Compound, Symmetry, Case, Method, Remark, Result
Ti₃NbC₄, R-3m, (21-31) facet, ML-r2SCAN, -, energy of oxygen adsorption with the regularized-restored SCAN (r²SCAN) functional -0.08 eV
SrScOx glass (Sr:Sc = 53:47), -, -, ML-r2SCAN, a learned potential made the glass, total dielectric constant (electronic + ionic) 15.5
"Ge–Te–Se glass (4 at.% Ge, 16 at.% Te and 80 at.% Se)", -, -, ML-r²SCAN+rVV10, a learned potential made the glass, E 13.3 GPa
Y₃NTe₃, P2₁/c, "neutral point defect V(Te), Te-rich chemical potentials", ML-r2SCAN, -, formation energy 3.62 eV
InMoO4, C2/c, -, ML-r²SCAN+U, -, bulk modulus K 151 GPa
RbTbS₂, R-3m, -, ML-r²SCAN and r²SCAN+rVV10, -, total (electronic + ionic) dielectric constant 11.1
Na₂LiAlSb₂, Ibam, -, ML-r²SCAN+rVV10, -, electron band mass 0.55 m_0
MnGa₂O₄, Pna2₁, "paired Mn-on-Ga and Ga-on-Mn antisites, charge: 0", ML-r2SCAN, -, E_f (close antisite pair) 1.26 eV
TeAlGeOx glass (Te:Al:Ge = 68:28:4), -, -, ML-r²SCAN+rVV10, a learned potential made the glass, E_form -1.62 eV atom⁻¹
C₁₉H₁₈O, C2, -, ML-r²SCAN+rVV10, -, mh* 9.3 m_0
CsRbCd₂Sb₂, P-3m1, -, ML-r²SCAN+rVV10, -, mh* 0.309 m_0
ordered Cs₀.₂K₀.₈Cl, Immm, -, ML-r²SCAN+rVV10, -, mh* 3.08 m_0
Rh(001) on Ta-ended TaN(10−12) (tungsten carbide structure), -, -, ML-r²SCAN+rVV10, this method failed a lab check, separation work 5.46 J/m^2
Hf₂Sc₂TiN₅, Amm2, (110) facet, ML-RPBE, -, RPBE adsorption energy of C 2.98 eV
HfSiO₄ with a Re₃Ti overlayer, -, -, ML-r2SCAN, a learned potential made the glass, unrelaxed work of separation 2.23 J/m^2
Au8S8Cl7F, P21/c, -, ML-r2SCAN, -, ΔHf -0.32 eV atom⁻¹